Estimated by a model fitted to DFT

* monoclinic HfO2, C_O-W_Hf pair: ML-predicted HSE06 (remark: shallow levels aren't counted) (+8/+6) level measured from the valence band maximum 1.33 eV